Machine-learning estimates, not calculations

4H-SiC [P63mc], Pt on Si's site next to Pt on Si's site
functional: ML-estimated HSE06
remark: shallow levels aren't counted
thermodynamic charge transition level (-1/-2) from the valence band: 1.84 eV

HfO2 [Pca21], substitutional Ca on the Hf site and Ta at a site normally held by Hf on neighbouring sites
functional: ML-HSE06
remark: shallow levels aren't counted
transition level above valence band (-6/-7): 5.97 eV

2H-AlN, I_N-P_Al complex
functional: ML-estimated HSE06
remark: shallow levels aren't counted
thermodynamic +4/+2 level above the valence band: 2.47 eV